| Crystal | Space group | System | Theory | Result |
|---|---|---|---|---|
| La7ScAg16B14Ru2 | P4/mmm | (103) surface | ML-RPBE | adsorption energy of N by RPBE -1.30 eV |
| ZrTi$_{2}$N$_{3}$(100) slab | Fddd | - | an ML model of the study of adsorption in HSE06 (starting from r2SCAN's structures) | adsorption energy of CO by HSE06 -0.73 eV |
| AlSb2O6 | P321 | (10-10) surface | ML-RPBE | adsorption energy of Cl by RPBE -0.06 eV |
| La$_{8}$Ag$_{2}$Ga(010) slab | C2/m | - | an ML model of the study of adsorption in HSE06 (starting from r2SCAN's structures) | adsorption energy of H by HSE06 -0.99 eV |